Rough figures, taken from calculations and perturbed at random

Compound, Case, Functional, Remark, Result
monoclinic HfO2, "palladium interstitial migration, charge state 0", approximate r2SCAN meta-GGA, -, migration energy in the (1 0 0) plane 2.49 eV
alpha-Al2O3, carbon-zirconium pair (C_Al–Zr_Al), approximate HSE06 hybrid DFT, C_Al–Zr_Al(0) has rearranged away from the named sites, "binding energy ((C_Al-Zr_Al)× from C_Al′ + Zr_Al•, positive = bound) 1.61 eV"
4H-CSi, aluminum-scandium pair (Al_Si–Sc_Si), approximate HSE06 hybrid DFT, -, "binding energy (EF at the VBM, positive = bound) 0.25 eV"